Machine-learning estimates for real and hypothetical materials (not calculations).

| Formula | Symmetry | Case | Method | Remark | Result |
|---|---|---|---|---|---|
| hafnium (0001) in contact with Re-terminated rhenium diboride (0001) (rhenium diboride structure) | - | - | ML-r²SCAN+rVV10 | this method failed a lab check | reversible work per unit area to separate the interface into two free surfaces 5.11 J/m^2 |
| amorphous Te74Y20Sc6 oxynitride with 37% N | - | - | ML-r²SCAN | a learned potential made the glass | estimated electronic band gap taking tail states into account 1.93 eV |
| AlO4SiTl | R3c | - | ML-r²SCAN | - | compression modulus 49.4 GPa |
| Bi2Na3ScSe6 (111) | C2/m | from the bulk band edges | ML-r²SCAN | - | VBM depth below vacuum 4.91 eV |
| ordered BaSe0.5S0.5 | R-3m | Ba self-interstitial (Ba_i), in the growth that favours it most | ML-r²SCAN+rVV10 with HSE06 band edges | further charges may be stable | midgap formation energy 1.31 eV |
| ruthenium dioxide (100) [P42/mnm]/bismuth selenide (0001) [R-3m] junction | - | - | ML-r²SCAN+rVV10 | this method failed a lab check | work per unit area to separate the interface into two free surfaces 0.30 J/m^2 |
| ordered Ga0.25Al0.75Sb | P-43m | Al diffusion via vacancies, ion charge: 3, path: the easiest | ML-HSE06 on a learned potential's paths | - | migration energy ΔE_m 1.75 eV |
| interface of lead hafnate with KTa0.5Nb0.5O3, pseudomorphic on LaInO3(001) | - | - | an ML model of a dielectric-dependent hybrid+SOC | this method failed a lab check | valence band offset ΔE_v (positive if lower in KTa0.5Nb0.5O3) 0.60 eV |
| GeS8Sb4 | I-4m2 | - | ML-r²SCAN | - | effective mass of holes 1.31 m_e |
| strontium/diamond (100) metal-semiconductor junction | - | - | ML-r²SCAN | - | interface energy 3.55 J/m^2 |
| HfSb3Zr5 (0001) | P-62m | - | ML-r²SCAN | - | electron work function 3.31 eV |
| Ag3NiS8Sb3 | R-3m | - | ML-r²SCAN | - | shear modulus of elasticity 25.5 GPa |